Al3Pd2F16 (P-1)
functional: ML-r2SCAN meta-GGA
electron band mass: 12.5 m₀

monoclinic Au₂Zn₃Mg₂ (#12)
functional: ML-r2SCAN meta-GGA
intraband plasma frequency: 6.98 eV

tetragonal ScSbTe (#129)
functional: ML-r2SCAN+rVV10
compression modulus: 69 GPa

interface of CaTiO₃ with PbHf₀.₅Ge₀.₅O₃ on a (001) Ba₀.₅Ca₀.₅GeO₃ substrate
functional: an ML model of a dielectric-dependent hybrid with spin–orbit coupling
remark: this method failed a lab check
valence band offset ΔE_v (positive if lower in PbHf₀.₅Ge₀.₅O₃): -0.87 eV

tetragonal GaMg₂AgSe₄ (#121), neutral selenium-site vacancy, Se-rich limit
functional: ML-r2SCAN+rVV10
formation energy E_f: 3.25 eV

monoclinic Bi₂Sr₆SbP (#14), neutral bismuth-site vacancy, Bi-rich limit
functional: ML-r2SCAN+rVV10
formation energy E_f: 3.28 eV

tetragonal Ga₃AgAs₂Se₂ (#115), arsenic-site oxygen
functional: ML-r2SCAN with HSE06 band edges
remark: further charges may be stable
(1+/0) CTL above the VBM: 0.78 eV

monoclinic Ti₂ScNaO₆ (#15), (010) facet
functional: an ML model of the study of adsorption in HSE06+D4 (starting from r2SCAN's structures)
F* adsorption energy ΔE_ads (hybrid DFT, HSE06+D4): 1.27 eV

monoclinic AgCa₂O₃ (#11)
functional: ML-r2SCAN meta-GGA
modulus of rigidity (G): 47.8 GPa

cubic NdMg₂ (111)/TiO₂ (100) (P4₂/mnm) interface
functional: ML-r2SCAN+rVV10
remark: this method failed a lab check
W_sep: 2.21 J m⁻²

PtTe₂ on top of GaSb (110)
functional: ML-r2SCAN meta-GGA
interface energy: 0.48 J m⁻²

tetragonal Ag₅Ti₂Ta₂Zr (#139)
functional: ML-DFT (PBEsol)
compression modulus: 139 GPa

Pd (001) on top of Ta-terminated TaN (101̄2) (tungsten carbide type)
functional: ML-r2SCAN+rVV10
remark: this method failed a lab check
W_sep: 4.99 J m⁻²

trigonal Dy₂GdSb₃Te₆S₃ (#143)
functional: ML-HSE06 hybrid DFT
electronic contribution to the dielectric constant: 12.1

ZrTe₂/ML phosphorene
functional: ML-r2SCAN+rVV10
work per unit area to rigidly separate the interface: 0.28 J m⁻²

Ni (001) on top of anti-rutile-type Ti₂N (111)
functional: ML-r2SCAN+rVV10
remark: this method failed a lab check
W_sep: 3.91 J m⁻²

hexagonal BN (#186), nitrogen vacancy hopping, ion charge: -3, path: the easiest
functional: ML-r2SCAN on a learned potential's paths
migration energy ΔE_m: 4.32 eV

Co4Pt5 (I4/mmm), Pt and Co on each other's sites, charge: 0
functional: ML-r2SCAN meta-GGA
antisite pair formation energy (nearby sites): 0.23 eV

orthorhombic MnTa₆Sb (#69)
functional: ML-HSE06 hybrid DFT
estimated bandgap energy: 0.00 eV

PbLa2S4 (Fd-3m), La on S's site
functional: ML-HSE06 hybrid DFT
remark: further charges may be stable
(1+/0) CTL above the VBM: 2.20 eV

amorphous In60Zn19Ga17Hf4 oxide
functional: ML-r2SCAN+rVV10
remark: a learned potential made the glass
Young's modulus (Y): 109 GPa

tetragonal Al₂RhTi₂ (#83)
functional: ML-r2SCAN meta-GGA
modulus of rigidity (G): 72 GPa

GeSi (Pmma), (001) surface
functional: ML-r2SCAN+rVV10
E_surf: 1.29 J m⁻²

cubic ZrSr₆O₈ (#225), oxygen-site chlorine
functional: ML-r2SCAN with HSE06 band edges
remark: further charges may be stable
(1+/0) CTL above the VBM: 4.85 eV